Machine-learning estimates, not calculations

Calculations on Ti5Al2C3(0001)/TaB2(0001) with ML-r2SCAN+rVV10 yield an interfacial work of separation of 7.2 J m⁻².
With ML-r2SCAN+rVV10, we obtain for ZrGe(010)/MoC(10-10) an interfacial work of separation of 3.4 J m⁻².
Calculations on PdTe2(0001)/ZrTe5(010) with ML-r2SCAN+rVV10 yield an interfacial work of separation of 0.3 J m⁻².
With ML-r2SCAN+rVV10, we obtain for MoC(10-10)/Bi2Se3(0001) (remark: this method failed a lab check: work of separation) an interfacial work of separation of 0.5 J m⁻².
Calculations on TiRu(110)/AgInSe2(110) with ML-r2SCAN+rVV10 (remark: this method failed a lab check: work of separation) yield an interfacial work of separation of 2.3 J m⁻².
Calculations on MoP(10-10)/LaZn5(11-21) with ML-r2SCAN+rVV10 yield an interfacial work of separation of 2.3 J m⁻².
With ML-r2SCAN+rVV10, we obtain for PtSe2(0001)/AlInN2(010) [wurtzite (10-10)] (remark: this method failed a lab check: work of separation) an interfacial work of separation of 0.7 J m⁻².
With ML-r2SCAN+rVV10, we obtain for cubic C(100)/BaNiF6(10-10) an interfacial work of separation of 0.9 J m⁻².
Calculations on Mo3B2(110)/Ni3Si(110) with ML-r2SCAN+rVV10 yield an interfacial work of separation of 5.5 J m⁻².
With ML-r2SCAN+rVV10, we obtain for HfTe5(010)/K2PdCl4(100) (remark: this method failed a lab check: work of separation) an interfacial work of separation of 0.2 J m⁻².
Calculations on I4/mmm Ba2SnO4(001) on Pa-3 RuS2(100) with ML-r2SCAN+rVV10 yield an interfacial work of separation of 0.5 J m⁻².
With ML-r2SCAN+rVV10, we obtain for V(100)/ZnGeP2(110) (remark: this method failed a lab check: work of separation) an interfacial work of separation of 3.7 J m⁻².
With ML-r2SCAN+rVV10, we obtain for TmIn3(110)/K(110) an interfacial work of separation of 0.9 J m⁻².
With ML-r2SCAN+rVV10, we obtain for Co2FeAl(100)/MgMoN2(10-12) (remark: this method failed a lab check: work of separation) an interfacial work of separation of 4 J m⁻².
With ML-r2SCAN+rVV10, we obtain for CuAl2(101)/hexagonal NbN(10-12) an interfacial work of separation of 3.3 J m⁻².
With ML-r2SCAN+rVV10, we obtain for ScPt(111)/BaMoO4(001) (remark: this method failed a lab check: work of separation) an interfacial work of separation of 1.4 J m⁻².
With ML-r2SCAN+rVV10, we obtain for TiW(110) [bcc (110)]/Ag3Sn(001) an interfacial work of separation of 2.9 J m⁻².
With ML-r2SCAN+rVV10, we obtain for LiO(10-10)/TbN(100) an interfacial work of separation of 2.1 J m⁻².
With ML-r2SCAN+rVV10, we obtain for I-42d SiO2(110) on I41/a BaMoO4(101) an interfacial work of separation of 1.5 J m⁻².
With ML-r2SCAN+rVV10, we obtain for a film of Ca(001) on MoC(10−11) (remark: this method has passed no lab check, and failed one on pairs that react) an interfacial work of separation of 2.4 J m⁻².
With ML-r2SCAN+rVV10, we obtain for TiC(100)/ErMg(110) an interfacial work of separation of 2.6 J m⁻².
Calculations on Immm V3B4(001) on Pm-3m UO3(100) with ML-r2SCAN+rVV10 (remark: this method failed a lab check: work of separation) yield an interfacial work of separation of 3.4 J m⁻².
With ML-r2SCAN+rVV10, we obtain for P6/mmm VB2(10-11) on P4/mmm CuAu(101) an interfacial work of separation of 2.5 J m⁻².
Calculations on KZnF3(100)/tetragonal ZrO2(001) with ML-r2SCAN+rVV10 yield an interfacial work of separation of 1.3 J m⁻².